ML estimates (not simulated directly).

When La3In9P10Pd4 (Cmmm) is calculated with ML-r2SCAN, the C11 is 135 GPa.

We ran ML-r2SCAN on Na2Si9B36C (Cm) and found that its ratio of bulk to shear moduli (K/G) is 1.199.

When La8Al8Ni3Pt (C2/m) is calculated with ML-r2SCAN, the imaginary relative permittivity (2nk) at 633 nm is 21.7.

We ran ML-r2SCAN on LaHfTa2TiMn24Ir2 (P4/mmm) and found that its rms Fermi velocity ⟨v_F²⟩^(1/2) is 1.87 ×10⁵ m/s.